Surrogate-model predictions

We ran ML-HSE on the selenium–copper complex (Se_Si–Cu_i) in diamond cubic silicon and found that its association energy (Fermi energy at the conduction band edge, energy cost of separating the pair) is 0.78 eV.